Predictions of a model fitted to DFT for real and hypothetical materials

Calculations on Cu8Te7S (P-43m) with ML-r2SCAN+rVV10 yield a crystallographic density D_x of 6.46 g/cm3.